Rough figures, taken from calculations and perturbed at random

1. HfZrO4 in Pc, Mg on Hf's site next to Y on Hf's site, an ordered alloy: approximate HSE06 (remark: Mg_Hf–Y_Hf(-3) can rearrange into a lower defect; Mg_Hf–Y_Hf can rearrange into a lower defect) transition level below conduction band (-1/-3) 3.71 eV
2. Cu2O in Pn-3m, Cl at a site normally held by O in the first coordination shell of substitutional Zn on the Cu site: approximate HSE06 charge transition level (+1/0) below the conduction band minimum 1.27 eV
3. orthorhombic Si2N2O, Al on Si's site next to Al on Si's site: approximate HSE06 transition level below conduction band (+1/0) 6.7 eV
4. beta-Ga2O3 in C2/m, 1NN complex of Cl at a site normally held by O with the Fe_Ga substitutional defect: approximate HSE06 distance of the +1/0 level below the conduction band 1.28 eV
5. silicon, first-neighbour pair formed by one Sn atom in place of a host Si atom and Pt on the Si sublattice: approximate HSE06 CBM-referenced depth of ε(+1/0) 0.91 eV
6. bulk hexagonal BN, C atom occupying a N site beside an Al_B substitution: approximate HSE06 E_C − ε(0/-1) 2.63 eV
7. cubic GaAs, Cu occupying one Ga site paired with one Mg atom in place of a host Ga atom at nearest-neighbour distance: approximate HSE06 transition level below conduction band (-1/-2) 1.67 eV
8. alpha-Al2O3 in R-3c, C_O-Ti_Al complex: approximate HSE06 (remark: C_O–Ti_Al(+4) may not be converged) transition level below conduction band (+4/+3) 6.6 eV
9. zinc-blende GaP, Si_Ga substitutional defect as a nearest neighbour of N at a site normally held by P: approximate HSE06 CBM-referenced depth of ε(+1/0) 0.25 eV
10. 4H-SiC, substitutional O on the C site directly beside a vacancy on the C sublattice: approximate HSE06 depth of the +2/+1 level below the CBM 1.67 eV
11. hexagonal La2O3 in P-3m1, O_i interstitial beside a Ge_La substitution: approximate HSE06 transition level below conduction band (+1/-1) 3.36 eV
12. quartz (SiO2) in P3221, S_O-S_O pair: approximate HSE06 (remark: at or just beyond a band edge in HSE06) transition level below conduction band (0/-1) 0.11 eV